ML-r2SCAN+rVV10 with HSE06 band edges predicts that Co2FeGa(110) on a PbBr2(001) substrate, lattice match 2 (remark: this method failed a lab check) has a φ_Bn of 0.8 eV.
ML-r2SCAN+rVV10 with HSE06 band edges predicts that Y3Ge4(001) on a Sr2TiO4(001) substrate (remark: this method failed a lab check) has a φ_Bn of 0.0 eV.
ML-r2SCAN+rVV10 with HSE06 band edges predicts that LaMg(111) on a CaNb2O4(010) substrate (remark: this method failed a lab check) has a φ_Bn of 1.4 eV.
ML-r2SCAN+rVV10 with HSE06 band edges predicts that Y2C(0001) on an Y2MoO6(110) substrate (remark: this method failed a lab check) has a φ_Bn of 0.3 eV.
ML-r2SCAN+rVV10 with HSE06 band edges gives Immm V3B4(112) on P-4m2 InGaSb2(100) [zincblende (110)], fit 2 (remark: this method failed a lab check) a φ_Bn of -0.2 eV.
ML-r2SCAN+rVV10 with HSE06 band edges gives Ag(100) on an AlTaO4(010) substrate (remark: this method failed a lab check) a φ_Bn of 1.4 eV.
ML-r2SCAN+rVV10 with HSE06 band edges gives Rh2P(100) on a RbCaF3(100) substrate (remark: this method failed a lab check) a φ_Bn of 2.9 eV.
ML-r2SCAN+rVV10 with HSE06 band edges gives Mo2C(101) on a SiGe(110) substrate (remark: this method failed a lab check) a φ_Bn of 0.8 eV.
ML-r2SCAN+rVV10 with HSE06 band edges gives LaSb(100) on a BeS(100) substrate, lattice match 2 (remark: this method failed a lab check) a φ_Bn of 1.9 eV.
ML-r2SCAN+rVV10 with HSE06 band edges predicts that Fm-3m Ag(110) on P-3m1 BaMg2As2(0001) (remark: this method failed a lab check) has a φ_Bn of 0.6 eV.
ML-r2SCAN+rVV10 with HSE06 band edges gives P6/mmm LaZn5(0001) on P212121 Ag2GeO3(011) (remark: this method failed a lab check) a φ_Bn of -0.2 eV.
ML-r2SCAN+rVV10 with HSE06 band edges predicts that Ni3Sn4(100) on an AlGaAs2(100) [zincblende (110)] substrate (remark: this method failed a lab check) has a φ_Bn of 1.1 eV.